# Machine-learning estimates for known or invented materials

* V(110) coating on V-terminated V2AlC(0001) (211 MAX type): ML-r²SCAN+rVV10 (remark: this method failed a lab check) work of separation (WoS) 5.5 J/m^2
* CuPd(110) coating on NaTaO3(120) (orthorhombic perovskite type): ML-r²SCAN+rVV10 (remark: this method failed a lab check) work of separation (WoS) 0.8 J/m^2
* Cd(0001) coating on Ta2C(0001) (anti-CdI2 type): ML-r²SCAN+rVV10 (remark: this method failed a lab check) work of separation (WoS) 2.9 J/m^2
* K(110) coating on KCl(001) (rock salt type): ML-r²SCAN+rVV10 (remark: this method failed a lab check) work of separation (WoS) 0.2 J/m^2
* V(110) coating on B-terminated NbB2(0001) (aluminium diboride type): ML-r²SCAN+rVV10 (remark: this method failed a lab check) work of separation (WoS) 6.1 J/m^2
* Ru(0001) coating on Zr-terminated Zr2SnC(0001) (211 MAX type): ML-r²SCAN+rVV10 (remark: this method failed a lab check) work of separation (WoS) 5.1 J/m^2
* Pt(001) coating on Ti-terminated Ti3SiC2(0001) (312 MAX type): ML-r²SCAN+rVV10 (remark: this method failed a lab check) work of separation (WoS) 6.4 J/m^2
* Ir(111) coating on ZrN(110) (rock salt type): ML-r²SCAN+rVV10 (remark: this method failed a lab check) work of separation (WoS) 4.1 J/m^2
* Co(0001) on Al-ended Ta2AlC(0001) (211 MAX structure): ML-r²SCAN+rVV10 (remark: this method failed a lab check) work of separation (WoS) 4.1 J/m^2
* Os(0001) on SrO(001) (rock salt structure): ML-r²SCAN+rVV10 (remark: this method failed a lab check) work of separation (WoS) 1.0 J/m^2
* Nb(110) coating on ZnGa2O4(001) (spinel type): ML-r²SCAN+rVV10 (remark: this method failed a lab check) work of separation (WoS) 2.1 J/m^2
* Ni(111) coating on SrF2(111) (fluorite type): ML-r²SCAN+rVV10 (remark: this method failed a lab check) work of separation (WoS) 0.6 J/m^2
* Rh(001) coating on Al-terminated Ti2AlN(0001) (211 MAX type): ML-r²SCAN+rVV10 (remark: this method failed a lab check) work of separation (WoS) 5.5 J/m^2
* CuZn(110) on ZrO2(100) (polar orthorhombic hafnia structure): ML-r²SCAN+rVV10 (remark: this method failed a lab check) work of separation (WoS) 0.9 J/m^2
* Zn(0001) on YPO4(100) (zircon structure): ML-r²SCAN+rVV10 (remark: this method failed a lab check) work of separation (WoS) 0.5 J/m^2
* Nb(110) coating on BN(0001) (layered boron nitride structure): ML-r²SCAN+rVV10 (remark: this method failed a lab check) work of separation (WoS) 0.7 J/m^2
* Y(0001) coating on TiAl-terminated Ti3AlC(111) (antiperovskite type): ML-r²SCAN+rVV10 (remark: this method failed a lab check) work of separation (WoS) 3.1 J/m^2
* Pd(001) on B-ended ReB2(0001) (rhenium diboride structure): ML-r²SCAN+rVV10 (remark: this method failed a lab check) work of separation (WoS) 3.5 J/m^2
* Pd(001) on TiAl-ended Ti3AlC(111) (antiperovskite structure): ML-r²SCAN+rVV10 (remark: this method failed a lab check) work of separation (WoS) 5.7 J/m^2
* Au(001) coating on La2O3(0001) (A-type sesquioxide type): ML-r²SCAN+rVV10 (remark: this method failed a lab check) work of separation (WoS) 0.8 J/m^2
* Cu(111) coating on HfSiO4(100) (zircon type): ML-r²SCAN+rVV10 (remark: this method failed a lab check) work of separation (WoS) 0.8 J/m^2
* CuZn(110) coating on BiOCl(001) (matlockite type): ML-r²SCAN+rVV10 (remark: this method failed a lab check) work of separation (WoS) 0.3 J/m^2
* Cu(111) on Al2SiO5(101) (andalusite structure): ML-r²SCAN+rVV10 (remark: this method failed a lab check) work of separation (WoS) 0.7 J/m^2
* Ta(110) coating on ReB2(11−20) (rhenium diboride type): ML-r²SCAN+rVV10 (remark: this method failed a lab check) work of separation (WoS) 5.8 J/m^2